Estimates from a network trained on simulations for materials that may not exist (not calculations)

Within an ML model of a dielectric-dependent hybrid + SOC, the interface of Ba0.5Pb0.5Hf0.25Ti0.75O3 with SrZrO3 grown on BiSc0.75In0.25O3(001) (remark: this method failed a lab check) is found to have a hole barrier from the first layer into the second of 1.14 eV. Within an ML model of a dielectric-dependent hybrid + SOC, the interface of PbTi0.75Hf0.25O3 with PbSnO3 grown on SrTiO3(001) (remark: this method failed a lab check) is found to have a hole barrier from the first layer into the second of 0.52 eV.